Estimates for ideal, clean interfaces

Compound; Theory; Remark; Ideal work of separation [J/m^2]
film of HoTl (100) on LaTaO4 (001); ML-predicted r2SCAN+rVV10; this method failed a lab check: work of separation; 1.8
film of CoGe2 (111) on Ca (100); ML-predicted r2SCAN+rVV10; -; 2.4
film of LaSF (001) on PbI2 (0001); ML-predicted r2SCAN+rVV10; -; 0.2
Au (111) bonded to fluorite-type CdF2 (111); ML-predicted r2SCAN+rVV10; this method failed a lab check: a work of adhesion's change between two substrates; 0.6
I4/mmm MoSi2(001) on I41/amd WB(112); ML-predicted r2SCAN+rVV10; -; 3.6
Pd(001) on N-ended TaN(11−21) (ε-TaN structure); ML-predicted r2SCAN+rVV10; this method has passed no lab check, and failed one on pairs that react; 3.3
Sc (0001) bonded to orthorhombic perovskite-type YAlO3 (100); ML-predicted r2SCAN+rVV10; this method failed a lab check: a work of adhesion's change between two substrates; 2.3
film of CrB (111) on Zr2Ni (211); ML-predicted r2SCAN+rVV10; -; 4.5